Properties predicted by machine learning (not first-principles results):

ML-r²SCAN+D3 run on a-Ga₀.₀₆As₀.₁₈Te₀.₆Se₀.₁₆ (remark: a learned potential made the glass) finished: formation energy per atom = 0.02 eV/atom
ML-r²SCAN+D3 run on a-Ga₀.₂₇Ge₀.₁₂Sb₀.₂₃Se₀.₃₈ (remark: a learned potential made the glass) finished: formation energy per atom = -0.28 eV/atom
ML-r²SCAN run on a-Ta₀.₄₃Si₀.₄Sr₀.₁₇O₂.₀₄ (remark: a learned potential made the glass) finished: formation energy per atom = -3.03 eV/atom
ML-r²SCAN run on amorphous Si49Y42La9 oxide (remark: a learned potential made the glass) finished: formation energy per atom = -3.39 eV/atom
ML-r²SCAN+D3 run on a-Ga₀.₁₇As₀.₂₆Te₀.₁₇Se₀.₄ (remark: a learned potential made the glass) finished: formation energy per atom = -0.19 eV/atom
ML-r²SCAN run on amorphous silicon titanium oxynitride (Ti/(Si+Ti) = 0.21, N/(N+O) = 0.05) (remark: a learned potential made the glass) finished: formation energy per atom = -2.83 eV/atom
ML-r²SCAN run on amorphous silicon tantalum aluminum oxynitride (Ta/(Si+Ta+Al) = 0.15, Al/(Si+Ta+Al) = 0.04, N/(N+O) = 0.35) (remark: a learned potential made the glass) finished: formation energy per atom = -2.16 eV/atom
ML-r²SCAN+D3 run on a-Ga₀.₀₄As₀.₆₈Se₀.₂₈ (remark: a learned potential made the glass) finished: formation energy per atom = 0.01 eV/atom